Machine-learning estimates, not calculations

Sc₅Si₃(0001) (P6₃/mcm) on SiTe₂(0001) (P-3m1)
functional: estimated r2SCAN+rVV10
work of separation: 2.67 J/m²

V₆Si₅(010) (Ibam) on InBi(102) (P4/nmm)
functional: estimated r2SCAN+rVV10
work of separation: 1.64 J/m²

NdPt₂(110) (Fd-3m) on V₅Si₃(110) (I4/mcm)
functional: estimated r2SCAN+rVV10
work of separation: 3.86 J/m²

Ca(111) on top of B-terminated MgB₂(10−14)
functional: estimated r2SCAN+rVV10
remark: this method has passed no lab check, and failed one on pairs that react
work of separation: 1.99 J/m²

AlAs(100) (F-43m) on ScF₃(100) (Pm-3m)
functional: estimated r2SCAN+rVV10
work of separation: 1.32 J/m²

NdSe(100) (Fm-3m) on BaSnO₃(100) (Pm-3m)
functional: estimated r2SCAN+rVV10
remark: this method failed a lab check: work of separation
work of separation: 2.82 J/m²

MoC(10-10) (P-6m2) on Gd₂BiO₂(101) (I4/mmm)
functional: estimated r2SCAN+rVV10
work of separation: 1.86 J/m²

NbO(100) (Pm-3m) on CaCl₂(100) (Pnnm)
functional: estimated r2SCAN+rVV10
remark: this method failed a lab check: work of separation
work of separation: 0.85 J/m²

MoB₂(10-14) (R-3m) on TaB(010) (Cmcm)
functional: estimated r2SCAN+rVV10
work of separation: 4.58 J/m²

Ti(0001) on Y-ended YB2(0001) (aluminium diboride structure)
functional: estimated r2SCAN+rVV10
remark: this method has passed no lab check, and failed one on pairs that react
work of separation: 2.79 J/m²

In(101) on top of Mo-terminated Mo₃Si(001)
functional: estimated r2SCAN+rVV10
remark: this method has passed no lab check, and failed one on pairs that react
work of separation: 2.47 J/m²

Pm-3m ScPt(110) on P4/mmm PdHg(101)
functional: estimated r2SCAN+rVV10
work of separation: 2.36 J/m²